{"compound": "Cd5Se4S", "space_group": "I-4m2", "system": "F on S's site, in the growth that favours it most", "method": "ML-r2SCAN with HSE06 band edges", "remark": "further charges may be stable", "formation energy ΔE_f with the Fermi level at the center of the bandgap [eV]": 0.5}
{"compound": "LaAgTe2", "space_group": "P21/c", "system": "(10-1) surface", "method": "ML-r2SCAN", "ionization potential [eV]": 5.0}
{"compound": "triclinic Ca₆Ga₅Mg₃P₃Se₁₂", "space_group": "P1̄, triclinic", "method": "ML-HSE06", "high-frequency dielectric constant": 6.3}
{"compound": "In0.875Al0.0625Ga0.0625Sb/In0.1875Al0.8125Sb on In0.9375Ga0.0625Sb(001)", "method": "ML-HSE06+SOC", "remark": "this method failed a lab check", "barrier height for electrons going from the first layer to the second layer [eV]": 0.7}